These calculated values have been blurred a little, so none is exact

approximate HSE06 gives a complex of Lu at a Hf site and Ti at a Hf site in monoclinic HfO2 a location of ε(0/-1) above the valence band edge of 0.53 eV.
approximate HSE06 gives a missing O atom in MgO (space group Fm-3m) a thermodynamic +1/0 level above the valence band of 3.43 eV.
approximate HSE06 gives a complex of lanthanum substituting for hafnium and substitutional lanthanum on the hafnium sublattice in Hf0.5Zr0.5O2 in hafnia's polar orthorhombic form, with Hf and Zr in alternate (001) planes (remark: the host may rearrange around La_Hf–La_Hf(0); La_Hf–La_Hf(-2) can rearrange into a lower defect; La_Hf–La_Hf can rearrange into a lower defect) a ε(0/-2) referenced to the valence band edge of 1.33 eV.
approximate HSE06 gives C on N's site in wurtzite AlN a location of ε(0/-1) above the valence band edge of 1.63 eV.
approximate HSE06 gives the first-neighbour pair formed by the Mg_Si substitutional defect and the O vacancy in α-quartz SiO2 a +1/0 thermodynamic level (from VBM) of 1.56 eV.
approximate HSE06 gives the 1NN complex of Mg on the Zr sublattice with the Nb-on-Zr substitution in monoclinic ZrO2 (remark: the host may rearrange around Mg_Zr–Nb_Zr(+2); the host may rearrange around Mg_Zr–Nb_Zr(+1)) an energy of the +2/+1 transition above the valence band top of 0.31 eV.